Rough figures, taken from calculations and perturbed at random.

For the binding energy (positive if they attract) (Na_Ca(-1) + H_i(+1) → Na_Ca–H_i(0)) of a Na substitutional on Ca paired with an interstitial H atom (Na_Ca–H_i) in fluorite CaF2, approximate hybrid DFT (HSE06) yields about 0.94 eV.
Based on approximate PBE0, the binding energy (positive if they attract) (Sb_Ge(+1) + Si_Ge(0) → Sb_Ge–Si_Ge(+1)) for a Sb substitutional on Ge paired with a Si substitutional on Ge (Sb_Ge–Si_Ge) in argutite (GeO2) is estimated at -0.21 eV.
Approximate DFT (r2SCAN) predicts the binding energy (positive if they attract) (P_Si(+1) + H_i(+1) → P_Si–H_i(+2)) for P on Si's site next to interstitial H in ZrSiO4 (I41/amd) to be -0.33 eV.
In the case of Cl on O's site next to Zr on Al's site in α-Al2O3 (R-3c), the binding energy (positive if they attract) (Cl_O(+1) + Zr_Al(0) → Cl_O–Zr_Al(+1)) from approximate PBE0 is 0.24 eV.
Our approximate hybrid DFT (HSE06) estimate of the binding energy (positive if they attract) (Fermi level at the valence band's top) for Ga on Mg's site next to Ti on Mg's site in MgO (Fm-3m) is -0.8 eV.
Approximate DFT (r2SCAN) predicts the binding energy (positive if they attract) (Be_Si(-1) + Ge_Si(0) → Be_Si–Ge_Si(-1)) for a Be substitutional on Si paired with a Ge substitutional on Si (Be_Si–Ge_Si) in 4H-CSi to be about -0.37 eV.
For Ge on Al's site next to a vacancy of Al in alpha-Al2O3 (R-3c) (remark: Ge_Al–v_Al(-4) may not be converged; Ge_Al–v_Al can rearrange into a lower defect; v_Al can rearrange into a lower defect), approximate DFT (r2SCAN) gives the binding energy (positive if they attract) (Ge_Al(-1) + v_Al(-3) → Ge_Al–v_Al(-4)) as -0.8 eV.
The binding energy (positive if they attract) (Al_Ti(+1) + Nb_Ti(+1) → Al_Ti–Nb_Ti(+2)) for an Al substitutional on Ti paired with a Nb substitutional on Ti (Al_Ti–Nb_Ti) in anatase O2Ti (I4_1/amd) (remark: the host may rearrange around Al_Ti–Nb_Ti(+2); the host may rearrange around Al_Ti(+1)), according to approximate DFT (r2SCAN), is about -0.10 eV.
Checked the approximate hybrid DFT (HSE06) binding energy (positive if they attract) (Fermi level at the host's own trapped hole's level) for a C substitutional on O paired with a La substitutional on Hf (C_O–La_Hf) in HfO2 (Pca2_1) (remark: the host may rearrange around C_O–La_Hf(+5); C_O–La_Hf(+5) may not be converged; the host may rearrange around C_O(+6); C_O(+6) may not be converged; the host may rearrange around La_Hf(+2)) and got about 0.57 eV.
At the approximate DFT (r2SCAN) level, the binding energy (positive if they attract) (Ca_Al(-1) + v_Al(-2) → Ca_Al–v_Al(-3)) for a Ca substitutional on Al paired with a vacancy on the Al sublattice (Ca_Al–V_Al) in alpha-Al2O3 (R-3c) (remark: Ca_Al–v_Al can rearrange into a lower defect; v_Al can rearrange into a lower defect) is -0.07 eV.
For a system consisting of B on a lattice site paired with an interstitial Na atom (B_Si–Na_i) in diamond cubic Si (Fd-3m), the approximate hybrid DFT (HSE06) binding energy (positive if they attract) (Fermi level at the conduction band's bottom) is about 0.3 eV.
